Machine-learning estimates, not calculations

formula	functional	remark	work of separation [J/m²]
Fm-3m Ir(111) on I4122 CdAs2(110)	ML-estimated r2SCAN+rVV10	this method failed a lab check: work of separation	2.17
HfB₂ (101̄1) [P6/mmm] grown on SrCaGe (001) [Pnma]	ML-estimated r2SCAN+rVV10	this method failed a lab check: work of separation	1.69
Al (111) [Fm3̄m] grown on Sr₃P₂O₈ (011̄2) [R3̄m]	ML-estimated r2SCAN+rVV10	this method failed a lab check: work of separation	0.76
Si₃N₄ (112̄0) [P6₃/m] grown on MgF₂ (110) [P4₂/mnm]	ML-estimated r2SCAN+rVV10	-	1.57